The numbers that follow are not calculations or measurements: all are machine-learned estimates of what the specified method would give. Some random noise has been added.

With exchange and correlation described by surrogate HSE06, the pair stabilization energy (energy saved by combining two neutral defects into a neutral complex) for a single La atom replacing Zr directly beside the O interstitial in zircon, ZrSiO4 is 0.8 eV.
In this work, the pairing energy (isolated neutral defects minus neutral pair, positive if bound) for the La_Si substitutional defect paired with H at an interstitial site at nearest-neighbour distance in SiC (P63mc) at the surrogate HSE06 level is 3.8 eV.
The trapping energy (energy released when the neutral cluster binds one more neutral interstitial) obtained with surrogate HSE06 for one Fe atom in an interstitial position trapped by a cluster of three N substituted next to a vacancy in Ge (Fd-3m) is 2.0 eV.
What does surrogate HSE06 give for the binding energy (separated minus paired, all defects neutral) of HfZrO4 containing a single Zr interstitial and Mn on the Hf sublattice as nearest neighbours? 8.4 eV.
System: the Al3Sc(111)/HfSi(210) (FeB structure) interface with 0.44 ML of Si (remark: this method has passed no lab check, and failed one on pairs that react); functional: surrogate r2SCAN+rVV10; film-substrate work of separation (including relaxation, with the impurity remaining on the surface where it is more stable): about 2.2 J/m2.
The surrogate HSE06 value of the incremental binding energy (separate cluster and interstitial minus the combined complex, all neutral) for silicon containing interstitial Ta attached to a vacancy decorated with three N on adjacent substitutional sites is 1.2 eV.
